orthorhombic GeAsSe(001) on top of hexagonal WC(10-11)
functional: ML-r2SCAN+rVV10
remark: this method failed a lab check
work of separation: 2.1 J/m²